C$_{10}$H$_8$ClB (space group Pca2$_1$, orthorhombic)
functional: ML-r2SCAN+rVV10
splitting of the top two valence bands: 0.000 eV

Fe$_6$Cr$_2$CaAsP$_3$ (space group P$\bar{1}$, triclinic)
functional: ML-r2SCAN
shear wave velocity: 3.17 km/s

Mg$_{31}$IrLa$_{16}$B$_{32}$C$_{16}$ (space group I$\bar{4}$2m, tetragonal)
functional: ML-r2SCAN
magnetic moment: 0.001 μB per atom

CaRuO3 (space group P63/mmc)
functional: ML-r2SCAN
Debye temperature from the mean lattice vibrational frequency: 629 K

FeWO4F (space group P21/c)
functional: ML-r2SCAN
highest LO phonon frequency at Γ: 1009 cm-1

Ir$_9$Fe$_3$In$_3$ZnSc$_{12}$ (space group P4/mmm, tetragonal)
functional: ML-r2SCAN
saturation magnetization: 0.010 T

Cr(110) coating on Nb-terminated NbB$_2$(0001)
functional: ML-r2SCAN+rVV10
remark: this method failed a lab check
interfacial work of adhesion (bounded above by 2γ of the metal): 4.89 J/m^2

InS(010) with a LuS(100) overlayer, lattice match 2
functional: ML-r2SCAN+rVV10
dipole-induced potential shift at the interface: -3.46 eV

RhPtGa2 (space group Pmc21)
functional: ML-r2SCAN
opaque-surface solar absorptance α$_{sol}$: 45.1 %

Au$_3$Nb (space group Pmmn, orthorhombic)
functional: ML-r2SCAN
reflectance dip wavelength: 458 nm

SrZrP$_2$O$_8$ (space group C2/m, monoclinic)
functional: ML-r2SCAN
predicted minimum vertical gap between the valence and conduction bands: 4.82 eV

Sn$_6$Cu$_5$Ni$_2$Sb$_2$ (space group P$\bar{3}$m1, trigonal)
functional: ML-r2SCAN
lowest Drude plasma frequency: 4.89 eV

Al$_3$CuFe$_4$ (space group Pmm2, orthorhombic)
functional: ML-r2SCAN
stiffness coefficient c$_{66}$: 117.0 GPa

KTlF3 (space group P-1)
functional: ML-r2SCAN shifted to the HSE06 gap
RI at 589 nm (along c): 1.66

LuFeGe2Ru (space group P2)
functional: ML-r2SCAN
opaque-surface solar absorptance α$_{sol}$: 47.7 %

La(111) coating on Zr-terminated Zr$_2$SnC(0001)
functional: ML-r2SCAN+rVV10
remark: this method failed a lab check
interfacial work of adhesion (bounded above by 2γ of the metal): 1.74 J/m^2